Rough figures, taken from calculations and perturbed at random

Within approximate HSE06, Ti occupying one Si site and the Sc_Si substitutional defect side by side in 4H-SiC [P63mc] is found to have a binding energy (positive if they attract) (Fermi level at mid-gap) of 0.09 eV.
The C_S-O_S complex in 2H-MoS2 [P63/mmc] was studied in approximate HSE06 (remark: C_S–O_S(0) has its parts in two layers), where its pair binding energy (C_S(0) + O_S(0) → C_S–O_S(0)) equals -0.12 eV.
Within approximate HSE06, B on Al's site next to O on N's site in wurtzite AlN is found to have a binding energy when E_F lies at the conduction band's bottom of 1.24 eV.
Si occupying one Hf site adjacent to the O monovacancy in Hf0.5Zr0.5O2 in hafnia's polar orthorhombic form, with Hf and Zr in alternate (001) planes was studied in approximate HSE06, where its binding energy for Si_Hf(0) + v_O(+2) → Si_Hf–v_O(+2) equals 1.23 eV.
Within approximate HSE06, B on Si's site next to a vacancy of Si in diamond cubic Si [Fd-3m] is found to have a fixed-charge binding energy (q = 0) of 0.5 eV.
Within approximate HSE06, the Ta_Hf-Zr_Hf pair in monoclinic HfO2 is found to have a charge-neutral pair binding energy of 0.05 eV.
A complex of substitutional Mg on the Zr sublattice and Y on the Zr site in monoclinic ZrO2 was studied in approximate HSE06 (remark: the host may rearrange around Mg_Zr–Y_Zr(+2); the host may rearrange around Mg_Zr(+1); the host may rearrange around Y_Zr(+1)), where its binding energy (positive if they attract) (Mg_Zr(+1) + Y_Zr(+1) → Mg_Zr–Y_Zr(+2)) equals 0.62 eV.
Hf on Si's site next to interstitial Cu in α-quartz SiO2 was studied in approximate HSE06, where its binding energy (positive if they attract) (Hf_Si(0) + Cu_i(+1) → Hf_Si–Cu_i(+1)) equals 0.28 eV.
A complex of germanium in place of one gallium atom and magnesium replacing a gallium atom in wurtzite GaN [P63mc] was studied in approximate HSE06, where its binding energy (positive if they attract) (between neutral defects) equals 3.01 eV.
Within approximate HSE06, a nearest-neighbor pair of a Si_Ga substitution and N at an O site in InGaZnO4 [P2/m] (an ordered alloy) is found to have a complex binding energy with E_F at the conduction band's bottom of 0.63 eV.
La on Al's site next to Mg on Al's site in α-Al2O3 was studied in approximate HSE06, where its neutral binding energy equals 0.73 eV.
O on the N site beside O on the N site in β-Si3N4 was studied in approximate HSE06 (remark: some electrons of O_N–O_N(-3) may be the host's own; the host may rearrange around O_N(-1)), where its binding energy (positive if they attract) (O_N(-1) + O_N(-1) + e⁻ → O_N–O_N(-3)) equals 0.43 eV.
Substitutional magnesium on the gallium sublattice next to silicon replacing a gallium atom in zinc-blende GaP was studied in approximate HSE06, where its binding energy with pair and constituents neutral equals 2.26 eV.
Within approximate HSE06, the nearest-neighbour configuration of a vacant O site and a single Si atom replacing La in hexagonal La2O3 (remark: a level of v_O(-1) may be missing) is found to have a pair binding energy at total charge -2 of 0.7 eV.
Within approximate HSE06, C on O's site next to Fe on Ga's site in β-Ga2O3 (remark: the host may rearrange around C_O–Fe_Ga(+5); C_O–Fe_Ga(+5) may not be converged) is found to have a fixed-charge binding energy (q = +5) of 1.3 eV.
Within approximate HSE06, the first-neighbour pair formed by the B-on-Si substitution and one As atom in place of a host Si atom in zinc-blende SiGe [F-43m] (an ordered alloy) (remark: As_Si–B_Si(0) can rearrange into a lower defect; B_Si(-1) can rearrange into a lower defect) is found to have a complex binding energy for total charge 0 of 0.31 eV.
Within approximate HSE06, a complex of a single F atom replacing O and a vacant Ge site at nearest-neighbour separation in alpha-quartz GeO2 [P3121] (remark: F_O–v_Ge(+1) can rearrange into a lower defect; F_O–v_Ge can rearrange into a lower defect; v_Ge can rearrange into a lower defect) is found to have a binding energy (positive if they attract) (Fermi level at mid-gap) of 2.31 eV.
Sn on Ge's site next to interstitial F in germanium was studied in approximate HSE06, where its binding energy for E_F pinned at the conduction band's bottom equals 0.4 eV.
A Ca_La substitution paired with Sr in place of one La atom in rhombohedral LaAlO3 was studied in approximate HSE06, where its binding energy (positive if they attract) (Ca_La(+1) + Sr_La(0) → Ca_La–Sr_La(+1)) equals 0.34 eV.
Sc on Ti's site next to Sc on Ti's site in tetragonal SrTiO3 was studied in approximate HSE06 (remark: sensitive to the host's soft mode; the perfect host can distort, which the reference lacks), where its binding energy (positive if they attract) (Sc_Ti(-1) + Sc_Ti(-1) + 2 h⁺ → Sc_Ti–Sc_Ti(0)) equals 0.22 eV.